Properties predicted by machine learning for possibly hypothetical materials.

We ran ML-r²SCAN+rVV10 on a film of Sb (0001) on C49-type ZrSi2 (111) (remark: this method failed a lab check) and found that its min(W_sep, 2γ_metal) is 0.6 J m-2. We ran ML-r²SCAN on Y2NiIrGa4 [Amm2, #38] and found that its elastic anisotropy (universal index) is 1.0.